A fitted model's guesses for real and hypothetical materials.

Compound & Symmetry & Case & Theory & Remark & Defect formation energy with E$_F$ halfway between the VBM and CBM [eV] \\
\hline
V$_3$InBa$_2$O$_{11}$ & No. 58 & point defect $\mathrm{In_{V}}$, growth conditions giving the lowest defect formation energy & ML-r²SCAN with HSE06 band edges & further charges may be stable & 3.2 \\
CsRbNpO4 & I4mm & Dy on Rb's site, in the growth that favours it most & ML-r²SCAN with HSE06 band edges & further charges may be stable & 0.8 \\
ZrHf$_3$S$_8$ & No. 166 & point defect $\mathrm{B_{S}}$, growth conditions giving the lowest defect formation energy & ML-r²SCAN+rVV10 with HSE06 band edges & further charges may be stable & 2.9 \\
Hf$_3$Ra$_4$O$_{10}$ & No. 139 & point defect $\mathrm{Ra_{Hf}}$, growth conditions giving the lowest defect formation energy & ML-r²SCAN with HSE06 band edges & further charges may be stable & 3.1 \\